Estimates, from a fitted model

# ML-estimated bulk modulus [gigapascals]; ML-estimated thermal conductivity κ [W/(cm K)]; ML-estimated Young's modulus [GPa]; ML-estimated energy of formation [eV atom⁻¹]
Tb0.2Nd1.78Se3 is 73 0.0098 83 -2.15
Ni2Sn is 156 0.297 138 -0.23
BaCo3Ti4O12 [#204] is 168 0.0229 213 -2.74
BaCu4In12 [#204] is 59 0.327 77 -0.18
VIn10O15 is 168 0.052 160 -1.92
SbN2 is 66 0.130 122 0.51
Na2TePtO6 is 90 0.0422 117 -1.40
Ba2ZnFeSbF6 is 59 0.0132 64 -2.90
Eu3Ge4 is 53 0.0283 76 -0.76
MoNbAlC is 191 0.290 290 -0.44
Fe3BiO6 is 107 0.0362 125 -1.56
BiSSbO6 is 51 0.0122 63 -1.46
Sb2Si3H12S2N10 is 27.7 0.0208 39.9 -0.38
LaNdIrO5 is 150 0.0233 148 -2.71
Cr2Si2SnO8 is 91 0.0284 141 -2.52
VGe3 is 118 0.109 215 -0.12
Ta3Pb is 164 0.105 128 0.02
KAl2As2 is 40.6 0.052 60 -0.65
Na4SmSe2I3Br12 is 13.4 0.00425 14.8 -1.06
Mg0.17Fe2.83O4 is 185 0.077 176 -1.76
niobium monochloride is 48.9 0.124 63 -0.90
KNdTi2S6 is 40.4 0.0085 58 -1.73
Ca2.4La1.6Bi3 is 44.2 0.0136 62 -1.06
V0.485Mg0.485Sb2 is 62 0.0203 94 -0.23
Ta4.25Nb0.75Si3B is 234 0.183 355 -0.67
Nb2Pt3Se8 is 34.2 0.0241 52 -0.62
Ho1.98Mg0.02O3 is 150 0.077 176 -3.91
FeGe(OLi)6 is 91 0.0292 121 -2.09
HfN2O7 is 34.5 0.0238 48.1 -1.23
Zr0.9Ti0.1C0.94 is 220 0.270 399 -1.05
Nb0.23Mo0.77B2 is 277 0.462 477 -0.47
Ce2PdSe5 is 66 0.0116 74 -1.52